# A fitted model's guesses for materials that may not exist (not simulated directly)

When monolayer GaTe on Ni(110) is calculated with ML-r2SCAN+rVV10, the unrelaxed work of separation is 1.38 J/m². We ran ML-r2SCAN+rVV10 on monolayer BiOCl on Cd(0001) and found that its unrelaxed work of separation is 0.31 J/m². When 1L-ZrSe₃ supported on Au (111) is calculated with ML-r2SCAN+rVV10, the unrelaxed work of separation is 0.87 J/m². We ran ML-r2SCAN+rVV10 on monolayer HfSe2 on TiN(100) and found that its unrelaxed work of separation is 0.90 J/m². When monolayer ZrSe2 on 1T-TaSe2 is calculated with ML-r2SCAN+rVV10, the unrelaxed work of separation is 0.27 J/m². When 1L-WSSe (Se side down) supported on Ag (100) is calculated with ML-r2SCAN+rVV10, the unrelaxed work of separation is 0.66 J/m². When 1L-GaS supported on Ru (101̄1) is calculated with ML-r2SCAN+rVV10, the unrelaxed work of separation is 1.32 J/m². We ran ML-r2SCAN+rVV10 on 1L-ZrSe₂ supported on HfTe₂ and found that its unrelaxed work of separation is 0.24 J/m². When 1L-GeS supported on Pt (110) is calculated with ML-r2SCAN+rVV10, the unrelaxed work of separation is 3.66 J/m². We ran ML-r2SCAN+rVV10 on 1L-phosphorene supported on Rh (111) and found that its unrelaxed work of separation is 3.84 J/m². We ran ML-r2SCAN+rVV10 on 1L-ZrS₃ supported on As (0001) and found that its unrelaxed work of separation is 0.30 J/m². We ran ML-r2SCAN+rVV10 on 1L-InSe supported on Cr (100) and found that its unrelaxed work of separation is 5.02 J/m².